A fitted model's guesses for possibly hypothetical materials

formula & method & remark & n-type SBH [eV] \\
\hline
monolayer α-In2Se3 (tetrahedral In down) on Al(100) & ML-r2SCAN+rVV10 with HSE06 band edges & this method failed a lab check & 0.33 \\
1L platinum ditelluride/PtTe interface & ML-r2SCAN+rVV10 with HSE06 band edges & this method failed a lab check & 0.79 \\
1L antimony telluride/tungsten(100) interface & ML-r2SCAN+rVV10 with HSE06 band edges & this method failed a lab check & -0.09 \\
1L palladium diselenide/copper(100) interface & ML-r2SCAN+rVV10 with HSE06 band edges & this method failed a lab check & 0.89 \\
1L arsenene/rhenium(10$\bar{1}$0) interface & ML-r2SCAN+rVV10 with HSE06 band edges & this method failed a lab check & 1.01 \\
1L gallium selenide/hafnium(10$\bar{1}$0) interface & ML-r2SCAN+rVV10 with HSE06 band edges & this method failed a lab check & 1.77 \\
1L tin monoxide/osmium(10$\bar{1}$0) interface & ML-r2SCAN+rVV10 with HSE06 band edges & this method failed a lab check & 1.95 \\
monolayer PtS2 on Au(100) & ML-r2SCAN+rVV10 with HSE06 band edges & this method failed a lab check & 0.91 \\
monolayer SnO on Au(110) & ML-r2SCAN+rVV10 with HSE06 band edges & this method failed a lab check & 1.60 \\
monolayer HfSe2 on TiTe2 & ML-r2SCAN+rVV10 with HSE06 band edges & this method failed a lab check & 0.31 \\
1L arsenene/silver(110) interface & ML-r2SCAN+rVV10 with HSE06 band edges & this method failed a lab check & 0.50 \\
1L hafnium diselenide/niobium(110) interface & ML-r2SCAN+rVV10 with HSE06 band edges & this method failed a lab check & 0.23 \\